Estimates for ideal, clean interfaces

Formula & Theory & Interface separation energy [J/m2] \\
\hline
Pm-3m VTc(111) on Fm-3m YH2(111) & ML-predicted r²SCAN+rVV10 & 2.4 \\